tetragonal Mg-Pd-Ga compound MgPd₂Ga₄ (113) (No. 136)
functional: ML-r2SCAN meta-GGA
surface energy σ: 1.0 J m-2

CoRuGaO4 (Imma), at 300 K
functional: ML-r2SCAN+U
k_L (no isotope scattering): 34 W/m-K

film of Nb₃In on Si(110)
functional: ML-r2SCAN with HSE06 band edges
remark: this method failed a lab check
n-type Schottky barrier: 0.3 eV

In0.8125Ga0.1875As/ZnTe on In0.625Al0.375As(001)
functional: ML-HSE06 + spin-orbit coupling
remark: this method failed a lab check
VBO (In₀.₈₁₂₅Ga₀.₁₈₇₅As − ZnTe): 0.0 eV

CrSnAsO6 (P42nm)
functional: ML-r2SCAN+U and HSE06
total (electronic + ionic) dielectric constant: 12

melt-quenched amorphous 83.2In₂O₃·13.1GeO₂·3.7Al₂O₃
functional: ML-r2SCAN+rVV10
remark: a learned potential made the glass
ΔE_f: -1.8 eV/atom

trigonal calcium magnesium nitride (CaMg₂N₂) (No. 164), one magnesium and one calcium atom with their lattice sites swapped, charge: 0
functional: ML-r2SCAN meta-GGA
formation energy of a pair of neighbouring anti-site defects: 2.2 eV

monoclinic tantalum cobalt boride (TaCoB₂) (No. 15)
functional: ML-r2SCAN meta-GGA
G-modulus: 189 GPa